## crystalline MgAl on amorphous HfO2 with 2 O/nm² between them
ML-DFT-r2SCAN results
remark: a learned potential made the glass; this method failed a lab check
Φm,eff: 3.41 eV

## largely disordered Hf3Ir on amorphous ZrO2
ML-DFT-r2SCAN results
remark: a learned potential made the glass; this method failed a lab check
Φm,eff: 3.61 eV

## crystalline Ti₃Mo in contact with a-HfSiO₄, with 4.5 interfacial O atoms per nm²
ML-DFT-r2SCAN results
remark: a learned potential made the glass; this method failed a lab check
Φm,eff: 4.01 eV

## Mo₃Sc in contact with a-SiO₂
ML-DFT-r2SCAN results
remark: a learned potential made the glass; this method failed a lab check
Φm,eff: 3.54 eV